Estimated by a model fitted to DFT

| Formula | Theory | Remark | Separation work [J/m2] |
|---|---|---|---|
| rhombohedral Ga2O3(01-12)/orthorhombic MgGeN2(010) junction | estimated r2SCAN+rVV10 | - | 3.2 |
| tetragonal TaAs(001)/fcc Rh(111) junction | estimated r2SCAN+rVV10 | - | 6.1 |
| tetragonal Ti5Te4(100)/fcc Cu(100) junction | estimated r2SCAN+rVV10 | - | 1 |
| tetragonal CuGaSe2(101)/perovskite LaLuO3(001) junction | estimated r2SCAN+rVV10 | - | 1.2 |
| tetragonal CuAu(101)/wurtzite-derived Mg2PN3(100) junction | estimated r2SCAN+rVV10 | this method failed a lab check: work of separation | 1.2 |
| tetragonal MgF2(110)/orthorhombic Sr2PdO3(001) junction | estimated r2SCAN+rVV10 | - | 0.5 |
| NaTl-type LiGa(110)/cubic CoSi2(110) junction | estimated r2SCAN+rVV10 | - | 2.2 |
| monoclinic Ir4Si5(100)/fcc Pt(111) junction | estimated r2SCAN+rVV10 | - | 3.6 |
| Imma BaPbO3(100) on Fm-3m MgO(100) | estimated r2SCAN+rVV10 | - | 0.9 |
| cubic Nb3Sn(100)/hexagonal Tb(10-10) junction | estimated r2SCAN+rVV10 | - | 2.9 |
| cubic InAs(100)/rhombohedral CuGaO2(01-12) junction | estimated r2SCAN+rVV10 | - | 0.8 |
| orthorhombic Mo2C(101)/hexagonal PdTe(0001) junction | estimated r2SCAN+rVV10 | - | 3.1 |
| Pm-3m YPt3(111) on Fm-3m Au(111) | estimated r2SCAN+rVV10 | - | 3 |
| rock-salt MgO(100)/rhombohedral RbYS2(0001) junction | estimated r2SCAN+rVV10 | - | 0.2 |
| tetragonal MoO2(001)/C15 YNi2(110) junction | estimated r2SCAN+rVV10 | - | 2.9 |
| cubic SrTl(110)/L12 ThRh3(111) junction | estimated r2SCAN+rVV10 | - | 2.2 |